Surrogate-model predictions

LaGa$_{2}$(10-11) [P6/mmm]/Li$_{2}$CeP$_{2}$(0001) [P-3m1]; ML-predicted r2SCAN+rVV10 (remark: this method failed a lab check: work of separation); work of separation 1.03 J/m2
PdSb$_{2}$(110) [Pa-3]/ZrS$_{3}$(001) [P2$_{1}$/m]; ML-predicted r2SCAN+rVV10 (remark: this method failed a lab check: work of separation); work of separation 0.5 J/m2
Pm-3n Nb3Pt(111) on F-43m ZnS(111)A; ML-predicted r2SCAN+rVV10 (remark: this method failed a lab check: work of separation); work of separation 2.77 J/m2
NiSb$_{2}$(010) [Pnnm]/AgGaS$_{2}$(110) [I-42d]; ML-predicted r2SCAN+rVV10 (remark: this method failed a lab check: work of separation); work of separation 0.7 J/m2